Machine-learning estimates, not calculations

Calculations on P63/mmc PtSn(10-10)/P63mc BeO(10-10) with ML-estimated r2SCAN+rVV10 (remark: this method failed a lab check: work of separation) yield a work of separation per unit area of 0.48 J m⁻².
With ML-estimated r2SCAN+rVV10, we obtain for Fm-3m PbS(110) on I4/mmm Tb2O2Te(103) a work of separation per unit area of 0.59 J m⁻².
With ML-estimated r2SCAN+rVV10, we obtain for Co(0001) on Ti-ended Ti2GaC(0001) (211 MAX structure) (remark: this method has passed no lab check, and failed one on pairs that react) an interface separation energy of 4.9 J m⁻².
With ML-estimated r2SCAN+rVV10, we obtain for P63/mmc Pr(0001)/P-3m1 Ag2F(01-11) a work of separation per unit area of 2.78 J m⁻².
Calculations on Fd-3m LaRh2(111)/R3m MoS2(0001) with ML-estimated r2SCAN+rVV10 (remark: this method failed a lab check: work of separation) yield a work of separation per unit area of 1.5 J m⁻².
Calculations on Fm-3m GdSb(100)/Fd-3m Si(100) with ML-estimated r2SCAN+rVV10 (remark: this method failed a lab check: work of separation) yield a work of separation per unit area of 1.54 J m⁻².
Calculations on RuAl(110) on ZnF2(100) (rutile structure) with ML-estimated r2SCAN+rVV10 (remark: this method has passed no lab check, and failed one on pairs that react) yield an interface separation energy of 0.94 J m⁻².
Calculations on Pnma TiB(101)/P63mc AlN(10-10) with ML-estimated r2SCAN+rVV10 (remark: this method failed a lab check: work of separation) yield a work of separation per unit area of 3.16 J m⁻².